ML-r2SCAN meta-GGA predicts that NiAl5O7F3 (Cmc21) (at 300 K) has a phonon thermal conductivity parallel to c of 9 W m⁻¹ K⁻¹. ML-r2SCAN meta-GGA predicts that Ca3InCoSi2Ir3 (Immm) has an ε″ (interband, 0.75 eV) of 33. ML-r2SCAN meta-GGA gives CuTh2S5 (C2/c) a F_vib(200 K) of 10 meV atom⁻¹. ML-r2SCAN meta-GGA predicts that HfZr5Al3 (P63/mcm) has a total DOS at the Fermi energy calculated with SOC of 0.9 per eV per atom. ML-r2SCAN meta-GGA predicts that NaZnAgPd (P212121) has an ε″ (interband, 1.5 eV) of 16. ML-r2SCAN+rVV10 with HSE06 band edges gives I-42d AgInS2(110) on I4/mcm Ba3SiO5(112), fit 2 a conduction-band offset (AgInS2 minus Ba3SiO5) of -3.7 eV. ML-r2SCAN+rVV10 with HSE06 band edges predicts that Sc2O3 (110) (Ia-3) covered by Zr5Te4 (100) (I4/m) (remark: this method failed a lab check) has a p-type Schottky barrier of 4.4 eV. ML-r2SCAN meta-GGA gives AgTi3Pd3 (P63/m) a V/N of 16 Å3/atom.